Neural-network predictions (not simulated directly):

ML-DFT-r2SCAN run on melt-quenched amorphous SiO2/ZnO-doped SnO2 (13 mol% SiO2 and 7 mol% ZnO) (remark: a learned potential made the glass) finished: static dielectric constant = 13.3